Output of a DFT surrogate for materials that may not exist (not simulated directly).

## amorphous Ta0.8Mg0.2O2.2 on 4H-SiC
ML-r2SCAN with hybrid band edges results
remark: a learned potential made the glass; this method failed a lab check
electron barrier: 0.4 eV

## interface between tin dioxide and indium arsenide
ML-r2SCAN with hybrid band edges results
remark: a learned potential made the glass; this method failed a lab check
electron barrier: 0.1 eV

## interface between Sr0.7Hf0.3O1.3 and monolayer tungsten diselenide
ML-r2SCAN with hybrid band edges results
remark: a learned potential made the glass; this method failed a lab check
electron barrier: 2.9 eV

## interface between TiO1.71N0.19 and indium arsenide
ML-r2SCAN with hybrid band edges results
remark: a learned potential made the glass; this method failed a lab check
electron barrier: 1.8 eV

## interface between In0.5Sc0.5O1.29N0.14 and 4H-SiC
ML-r2SCAN with hybrid band edges results
remark: a learned potential made the glass; this method failed a lab check
electron barrier: -1.4 eV

## interface between calcium pyroniobate and monolayer tungsten diselenide
ML-r2SCAN with hybrid band edges results
remark: a learned potential made the glass; this method failed a lab check
electron barrier: 1.3 eV

## interface between HfxSi1−xO2 (x = 0.9) and 3C-SiC
ML-r2SCAN with hybrid band edges results
remark: a learned potential made the glass; this method failed a lab check
electron barrier: 2.5 eV

## interface between Ta0.9Ga0.1O2.4 and silicon
ML-r2SCAN with hybrid band edges results
remark: a learned potential made the glass; this method failed a lab check
electron barrier: 0.6 eV